At the ML-r2SCAN+rVV10 level, a tetragonal MoSi2(001)/cubic HfW2(111) junction (remark: this method failed a lab check) shows a work of separation of 5.34 J m⁻².